Surrogate-model predictions

At the ML-r2SCAN+rVV10 level, a Be(0001)/rhombohedral Ga$_2$O$_3$(0001) junction (remark: this method failed a lab check: work of separation) shows an ideal work of separation of 1.24 J m-2.
At the ML-r2SCAN+rVV10 level, Re(0001) in contact with B-terminated TaB$_2$(0001) (aluminium diboride type) (remark: this method has passed no lab check, and failed one on pairs that react) shows an ideal work of separation of 4.67 J m-2.
According to ML-r2SCAN+rVV10, a MoN(10$\bar{1}$0)/MnGa(001) junction has an ideal work of separation of 4.11 J m-2.
According to ML-r2SCAN+rVV10, a Ti$_5$Si$_3$(0001)/TbHg(100) junction has an ideal work of separation of 3.02 J m-2.
At the ML-r2SCAN+rVV10 level, I4/mmm In(001) on Cmce P(010) (remark: this method failed a lab check: work of separation) shows an ideal work of separation of 0.47 J m-2.
According to ML-r2SCAN+rVV10, a hexagonal C(0001)/LiCl(100) junction (remark: this method failed a lab check: work of separation) has an ideal work of separation of 0.23 J m-2.
According to ML-r2SCAN+rVV10, P4/mmm NbRu(101) on P-31m CaSb2O6(10-11) (remark: this method failed a lab check: work of separation) has an ideal work of separation of 3.24 J m-2.
At the ML-r2SCAN+rVV10 level, a VTc(111)/CrO$_2$(100) junction shows an ideal work of separation of 2.98 J m-2.
At the ML-r2SCAN+rVV10 level, I-42m Cu2CdGeTe4(001) on I4/mmm Sr3Ti2O7(001) shows an ideal work of separation of 0.58 J m-2.
According to ML-r2SCAN+rVV10, Fm-3m Ni(111) on Fd-3m Ge(111) (remark: this method failed a lab check: work of separation) has an ideal work of separation of 2.8 J m-2.
According to ML-r2SCAN+rVV10, a Ni$_2$B(101)/NdGa$_2$(10$\bar{1}$1) junction has an ideal work of separation of 3.26 J m-2.
At the ML-r2SCAN+rVV10 level, Fm-3m InTe(100) on P41212 SiO2(001) (remark: this method failed a lab check: work of separation) shows an ideal work of separation of 0.95 J m-2.
At the ML-r2SCAN+rVV10 level, Cmc21 Bi2GeO5(100) on R-3c LaAlO3(01-12) shows an ideal work of separation of 1.92 J m-2.
At the ML-r2SCAN+rVV10 level, a TiN(100)/TiRu(111) junction shows an ideal work of separation of 2.62 J m-2.
According to ML-r2SCAN+rVV10, a tetragonal MoO$_2$(100)/Co$_2$FeAl(110) junction has an ideal work of separation of 1.73 J m-2.
At the ML-r2SCAN+rVV10 level, an YAg(110)/LiBr(100) junction (remark: this method failed a lab check: work of separation) shows an ideal work of separation of 0.45 J m-2.
According to ML-r2SCAN+rVV10, Sb(0001) in contact with CaTiO$_3$(100) (orthorhombic perovskite type) (remark: this method failed a lab check: a work of adhesion's change between two substrates) has an ideal work of separation of 0.33 J m-2.
According to ML-r2SCAN+rVV10, a CoGe(110)/Ti(10$\bar{1}$0) junction has an ideal work of separation of 4.7 J m-2.
At the ML-r2SCAN+rVV10 level, a Ca(100)/WP$_2$(010) junction shows an ideal work of separation of 2.24 J m-2.
According to ML-r2SCAN+rVV10, a Cs$_2$O(0001)/Ca$_3$BN$_3$(110) junction has an ideal work of separation of 0.25 J m-2.
At the ML-r2SCAN+rVV10 level, a HoMg(100)/RbAlF$_4$(100) junction (remark: this method failed a lab check: work of separation) shows an ideal work of separation of 1.03 J m-2.
According to ML-r2SCAN+rVV10, a RuO$_2$(110)/CdTe(110) junction (remark: this method failed a lab check: work of separation) has an ideal work of separation of 0.97 J m-2.
According to ML-r2SCAN+rVV10, a V$_3$S(101)/FePt(101) junction has an ideal work of separation of 3.67 J m-2.
According to ML-r2SCAN+rVV10, P63/mmc C(0001) on I-42d AgAlTe2(101) (remark: this method failed a lab check: work of separation) has an ideal work of separation of 0.25 J m-2.
According to ML-r2SCAN+rVV10, Mg(0001) in contact with K-terminated KMgF$_3$(001) (cubic perovskite type) (remark: this method failed a lab check: a work of adhesion's change between two substrates) has an ideal work of separation of 0.24 J m-2.
At the ML-r2SCAN+rVV10 level, a Cr$_3$C(010)/Ag(110) junction shows an ideal work of separation of 3.06 J m-2.
At the ML-r2SCAN+rVV10 level, a Zr$_5$Te$_6$(11$\bar{2}$0)/La$_2$O$_2$S(0001) junction (remark: this method failed a lab check: work of separation) shows an ideal work of separation of 1.32 J m-2.
At the ML-r2SCAN+rVV10 level, a β-Co(100)/MnAl(001) junction shows an ideal work of separation of 4.52 J m-2.
According to ML-r2SCAN+rVV10, P-3m1 Ti2O(0001) on Pm-3n V3Ge(100) has an ideal work of separation of 4.39 J m-2.
At the ML-r2SCAN+rVV10 level, a CaAg(010)/PaIr$_3$(100) junction shows an ideal work of separation of 2.9 J m-2.
According to ML-r2SCAN+rVV10, R-3m PtCoO2(01-12) on C2/m AlNbO4(001) (remark: this method failed a lab check: work of separation) has an ideal work of separation of 1.19 J m-2.
According to ML-r2SCAN+rVV10, a BaO(100)/Cu$_2$CdGeTe$_4$(001) junction has an ideal work of separation of 0.65 J m-2.